Machine-learning estimates, not calculations

| compound | symmetry | case | method | remark | result |
|---|---|---|---|---|---|
| 3C-SiC | F-43m | complex of a P_Si substitution and a Ni_i interstitial | surrogate HSE06 | - | binding energy (positive if they attract) (Fermi level at the conduction band's bottom) 0.06 eV |
| crystalline InGaZnO4, with Ga and Zn ordered in rows | - | Al_Ga-Ca_Zn pair | surrogate HSE06 | shallow levels aren't counted | +1/0 thermodynamic level (from VBM) 0.08 eV |
| wurtzite ZnO | - | nearest-neighbour pair of In at a site normally held by Zn and one P atom in place of a host O atom | estimated HSE06 | - | binding energy (positive if they attract) (Fermi level at mid-gap) 0.61 eV |
| zinc-blende AlAs | - | diffusion of interstitial vanadium, charge state 0 | ML-r²SCAN | - | migration barrier 1.49 eV |